Surrogate-model predictions

Crystal & Method & Remark & Result \\
\hline
MgO(100) covered by Ti2C(100) & ML-estimated r2SCAN+rVV10 & this method failed a lab check: work of separation & ideal work of separation (W_sep) 2.38 J/m² \\
Pt(111) covered by Pt2Si(112) & ML-estimated r2SCAN+rVV10 & - & ideal work of separation (W_sep) 3.52 J/m² \\
Ge(100) covered by CaF2(111) & ML-estimated r2SCAN+rVV10 & - & ideal work of separation (W_sep) 0.35 J/m² \\
Mg(0001) on YTaO4(010) (M′-fergusonite structure) & ML-estimated r2SCAN+rVV10 & this method failed a lab check: a work of adhesion's change between two substrates & separation work 0.66 J/m² \\